Estimates for ideal, clean interfaces

LaRh(010) deposited on Fe(110); ML-estimated r²SCAN+rVV10; work of separation (WoS) 2.39 J/m²
Pm-3m MgAg(110) on Pbcm PbO(100); ML-estimated r²SCAN+rVV10 (remark: this method failed a lab check: work of separation); work of separation (WoS) 0.47 J/m²
NiMnSb(100) deposited on Nd₂S₃(101); ML-estimated r²SCAN+rVV10 (remark: this method failed a lab check: work of separation); work of separation (WoS) 1.5 J/m²
W(110) on MoB₂(01−12) (rhombohedral MoB₂ type); ML-estimated r²SCAN+rVV10 (remark: this method has passed no lab check, and failed one on pairs that react); interfacial cleavage energy 4.45 J/m²
FeNi₃(100) deposited on PbSe(100); ML-estimated r²SCAN+rVV10 (remark: this method failed a lab check: work of separation); work of separation (WoS) 2.04 J/m²
Pt₂B(10-10) deposited on SiO₂(101) (P4₁2₁2); ML-estimated r²SCAN+rVV10 (remark: this method failed a lab check: work of separation); work of separation (WoS) 2.31 J/m²
hexagonal C(0001) deposited on Mo(100); ML-estimated r²SCAN+rVV10; work of separation (WoS) 1.91 J/m²
Co₂MnGa(110) deposited on Cu₂GeSe₃(010); ML-estimated r²SCAN+rVV10 (remark: this method failed a lab check: work of separation); work of separation (WoS) 2.04 J/m²
P6/mmm BaAg5(0001) on Pmmn Ag3Sn(100); ML-estimated r²SCAN+rVV10; work of separation (WoS) 1.84 J/m²
Al(001) on PtCoO2(01−12) (delafossite structure); ML-estimated r²SCAN+rVV10 (remark: this method has passed no lab check, and failed one on pairs that react); interfacial cleavage energy 2.95 J/m²
RbNdS₂(10-11) deposited on CaI₂(0001); ML-estimated r²SCAN+rVV10; work of separation (WoS) 0.16 J/m²
Ca(111) on PbWO₄(101) (scheelite type); ML-estimated r²SCAN+rVV10 (remark: this method failed a lab check: a work of adhesion's change between two substrates); interfacial cleavage energy 1.35 J/m²